MoPd4Al5 [P4/mmm] by ML-DFT (r2SCAN) => elastic constant (C66) 91 GPa
Zr6ZnGa [P4/mmm] by ML-DFT (r2SCAN) => elastic constant (C66) 64 GPa
LaRhAl4 [Cmcm] by ML-DFT (r2SCAN) => elastic constant (C66) 56 GPa
CoIr2 [Cmmm] by ML-DFT (r2SCAN) => elastic constant (C66) 207 GPa
InAl2N3 [Cc] by ML-DFT (r2SCAN) => elastic constant (C66) 119 GPa
Pd2PBi [P2_1/m] by ML-DFT (r2SCAN) => elastic constant (C66) 30 GPa
Y5GeSe5 [C2/m] by ML-r²SCAN+rVV10 => elastic constant (C66) 31 GPa
BaNdGaO4 [P2_12_12_1] by ML-DFT (r2SCAN) => elastic constant (C66) 54 GPa
Ca5GaSi2 [I4/mcm] by ML-DFT (r2SCAN) => elastic constant (C66) 33 GPa
Ge8H22CeBr3O3 [P-1] by ML-r²SCAN+rVV10 => elastic constant (C66) 5 GPa
CoRh2Ir [P4/mmm] by ML-DFT (r2SCAN) => elastic constant (C66) 172 GPa
HfTiRuRh [P4mm] by ML-DFT (r2SCAN) => elastic constant (C66) 72 GPa
Ba2LaSi18 [P4/mmm] by ML-DFT (r2SCAN) => elastic constant (C66) 51 GPa
MgGaFe12O30 [Pmm2] by ML-r²SCAN+U => elastic constant (C66) 72 GPa
BaAgAs2 [Cmcm] by ML-r²SCAN+rVV10 => elastic constant (C66) 23 GPa
Y4AlBi2 [I4/mmm] by ML-DFT (r2SCAN) => elastic constant (C66) 36 GPa
Ca3GeSe4 [Pmn2_1] by ML-r²SCAN+rVV10 => elastic constant (C66) 28 GPa
RaPd2F11 [I4/mcm] by ML-DFT (r2SCAN) => elastic constant (C66) 20 GPa
Zr2In [I4/mmm] by ML-r²SCAN+rVV10 => elastic constant (C66) 61 GPa
HfRh3Al2 [P4/mmm] by ML-DFT (r2SCAN) => elastic constant (C66) 97 GPa
Ag3Nb5O15 [P4/mbm] by ML-DFT (r2SCAN) => elastic constant (C66) 80 GPa
Sn4(CO3)Br6·H2O [P2_1/m] by ML-r²SCAN+rVV10 => elastic constant (C66) 9 GPa
Rb9Mg5Ga2O6 [Cmcm] by ML-DFT (r2SCAN) => elastic constant (C66) 6 GPa
Ca2Co4Ge3As [P-4m2] by ML-DFT (r2SCAN) => elastic constant (C66) 52 GPa